Estimates from a network trained on simulations for known or invented materials.

Calculations on a M'-TmTaO4(001) slab (from the bulk band edges) with ML-r²SCAN (remark: 4f levels left out) yield a VBM depth below vacuum of 8.06 eV. With ML-r2SCAN+rVV10, we obtain for 1L-SnSe on a Ta (100) electrode an energy per unit area to separate the interface into unrelaxed slabs of 4.63 J/m^2. With ML-r2SCAN+rVV10, we obtain for an Ac6GeTe5(01-14) slab (space group P-3m1) an electron work function of 2.69 eV. With ML-HSE06, we obtain for SrY3GaSn2As (space group P4/mmm) a predicted band gap of 0.00 eV. With ML-r2SCAN+rVV10, we obtain for Cr3WB (space group Cmcm) a ΔHf of -0.03 eV per atom. With ML-r2SCAN+rVV10, we obtain for a-SiO2-La2O3-Al2O3 (30.8 mol% La2O3 and 6.2 mol% Al2O3, balance SiO2) (remark: a learned potential made the glass) a ρ of 4.50 g/cm^3. With ML-r2SCAN+U, we obtain for a Cu2CrNbO6(10-12) slab (space group P63/mmc) (from the bulk band edges) a VBM depth below vacuum of 5.84 eV. Calculations on Ge with an amorphous Ga0.9Zn0.1O1.45 overlayer with ML-r2SCAN with hybrid band edges (remark: a learned potential made the glass; this method failed a lab check) yield a CBO (Ga0.9Zn0.1O1.45 − Ge) of 0.30 eV.